{"formula": "O11 Sn1 V4", "sg": "No. 64", "xc": "ML-r2SCAN", "electron density-of-states effective mass [m0]": 4.6}
{"formula": "Al8 Ca2 Ni4 Pd1 Zn4", "sg": "No. 191", "xc": "ML-r2SCAN", "wavelength of the reflectance dip [nm]": 569}
{"formula": "C2H12NiN10O6", "sg": "No. 2", "xc": "ML-r2SCAN+rVV10", "magnetisation μ0M [T]": 0.072}
{"formula": "As1 Cu1 Li2", "sg": "No. 216", "xc": "ML-r2SCAN+rVV10", "effective hole mass for density of states calculations [m0]": 1.03}
{"formula": "Au1 Pd1 Ta6", "sg": "No. 200", "xc": "ML-r2SCAN", "reflectivity at 633 nm [%]": 63.9}
{"formula": "ordered CsGe0.5Si0.5S2", "sg": "No. 70", "xc": "ML-r2SCAN+rVV10", "electron density-of-states effective mass [m0]": 2.16}
{"formula": "Ba4 Ca4 Ge1", "sg": "No. 137", "xc": "ML-r2SCAN+rVV10", "formation energy E_f calculated with spin–orbit coupling (SOC) [eV/atom]": -0.14}
{"formula": "BaYSn2Se", "sg": "P4/nmm", "xc": "ML-r2SCAN+rVV10", "unscreened Drude ħω_p [eV]": 3.44}